Surrogate-model predictions

estimated HSE06 predicts that the Sn-Te pair (Sn_{Si}–Te_{O}) in alpha-quartz silicon(IV) oxide (P3_221, #154) (remark: shallow levels aren't counted) has a trap level Et − Ev (2+/+) of 1.22 eV.

ML-estimated r2SCAN predicts that I migration by the interstitial mechanism in HfO2 (P21/c) (monoclinic, charge -1) has a migration barrier of 1.69 eV.

ML-HSE06 predicts that the As-Be pair (As_{N}–Be_{Al}) in aluminium nitride (AlN) has an E_bind (neutral defects, isolated defects minus complex) of 1.89 eV.

ML-estimated HSE06 gives Sc on Si's site next to interstitial vanadium (V, which isn't a vacancy) in β-Si3N4 (P63/m) an E_bind (EF at midgap, isolated defects minus complex) of 1.11 eV.

ML-estimated HSE06 gives Ta on Al's site next to a vacancy of O in alpha-Al2O3 (R-3c) (remark: shallow levels aren't counted) a trap level Et − Ev (0/−) of 6.58 eV.

surrogate HSE06 predicts that the Si-C pair (Si_{C}–C_{i}) in cubic diamond (carbon) (remark: shallow levels aren't counted) has a trap level Et − Ev (+/0) of 1.18 eV.

surrogate HSE06 predicts that the Re-Ti pair (Re_{Mo}–Ti_{Mo}) in 2H-moly disulfide has an E_bind (Re_{Mo}[+] + Ti_{Mo}[−] ⇌ (Re_{Mo}–Ti_{Mo})[0], isolated defects minus complex) of 0.44 eV.

estimated HSE06 predicts that the In-Sc pair (In_{Si}–Sc_{Ge}) in zincblende GeSi (atomically ordered alloy) has an E_bind (neutral defects, isolated defects minus complex) of 0.2 eV.